About these data: all values are estimated by a machine-learned model of the named method and are neither calculated nor measured. Some random noise has been added.

The ML-predicted HSE06 result for the binding energy (neutral pair relative to its separate neutral parts, positive if bound) of the Fe-on-Si substitution in the first coordination shell of substitutional Ta in Si is 2.3 eV.
ML-predicted r2SCAN+rVV10 predicts the relaxed separation work (lower of the values for leaving the impurity on the film or on the substrate) for the Ir(001)/rock salt-type TiN(001) stack with 5.0 Ti atoms per square nanometre between the layers (remark: this method has passed no lab check, and failed one on pairs that react) to be 3.1 J/m2.
Entry for Os(0001) on wurtzite-type ZnO(10-10) with 6.0 S atoms per square nanometre where the two meet (remark: not checked against measurements): ML-predicted r2SCAN work of separation = about 0.1 J/m2.
We report the ML-predicted HSE06 defect-pair binding energy for the 1NN complex of the Cl_i defect with substitutional Mn on the Ge site in germanium (remark: all defects neutral) as 1.1 eV.
Entry for an interstitial Mo atom at the interface that Si(001) forms with amorphous Zr0.7La0.3O1.85 (remark: an idealized interface; a learned potential made the glass): ML-predicted r2SCAN solute segregation energy (energy with the dopant at its preferred interface site less that with it in the semiconductor) = -0.2 eV.
Using ML-predicted HSE06, we find that the defect binding energy (pair and separate parts all uncharged, positive means bound) for S at an interstitial site adjacent to the Te_N substitutional defect in AlN (P63mc) is 3.58 eV.
With exchange and correlation described by ML-predicted HSE06, the pair binding strength (energy by which the neutral pair lies below its separate neutral constituents) for a pair of adjacent defects in rutile GeO2 comprising Ti on the Ge sublattice and a single Te atom replacing O is -0.08 eV.
Going by ML-predicted HSE06, the defect-defect binding energy for one vanadium atom in an interstitial position paired with one Ga atom in place of a host B atom at nearest-neighbour distance in bulk hexagonal BN (remark: all defects neutral) should be about 1.4 eV.
If you need the dopant segregation energy (best interface site relative to the semiconductor interior, negative if the interface is preferred) for the NiSi2/Ge(110) interface with one Ag atom in an interstitial position (remark: an idealized interface), ML-predicted r2SCAN gives -1.0 eV.
ML-predicted HSE06 | Re at a site normally held by Zn immediately neighbouring the Ti interstitial in ZnS | neutral complex binding energy | 2.5 eV
The ML-predicted HSE06 value of the binding energy (energy released when two neutral defects form a neutral pair) for the 1NN complex of the Ru_i defect with Au at a site normally held by W in WSe2 (P63/mmc) is 1.9 eV.
In the ML-predicted HSE06 description of the nearest-neighbour configuration of an extra Cl atom between lattice sites and Mn on a host lattice site in silicon, the pair binding strength (energy by which the neutral pair lies below its separate neutral constituents) is 0.64 eV.
Based on ML-predicted r2SCAN+rVV10, the relaxed work of adhesion for Cr(110) on PbWO4(101) (scheelite structure) with a sheet density of 1.0e15 O atoms per cm² trapped beneath the film (remark: this method failed a lab check: a work of adhesion's change between two substrates) is estimated at about 0.30 J/m2.
When one vanadium atom in an interstitial position at the Si(001) face beneath a layer of VIr (remark: an idealized interface) is treated with ML-predicted r2SCAN, the segregation energy per dopant atom is -2.03 eV.
We report the ML-predicted r2SCAN relaxed separation work for the Au(111)/rock salt-type SrO(001) junction incorporating a sheet density of 7.6e14 C atoms per cm² (remark: not checked against measurements) as 0.0 J/m².
With the ML-predicted r2SCAN functional, the segregation energy per atom (most stable interface position minus a position inside the semiconductor) for the Sc (hcp)/Ge(001) interface with the As-on-Ge substitution (remark: an idealized interface) works out to -1.3 eV.
If you need the best-site segregation energy (interface minus semiconductor interior) for the Bi-on-Si substitution at the interface between Cr (bcc) and Si(001) (remark: an idealized interface), ML-predicted r2SCAN gives -1.0 eV.
We report the ML-predicted HSE06 binding energy (drop in energy from two distant neutral defects to one neutral pair) for the first-neighbour pair formed by Be substituting for W and an empty W lattice site in bulk 2H-WSe2 as 0.7 eV.
